Properties predicted by machine learning for known or invented materials (not calculations):

Within ML-DFT (r2SCAN), CaOsSi₃ (calcium osmium silicide) (I4mm, #107) is found to have a plasma frequency of 4.38 eV.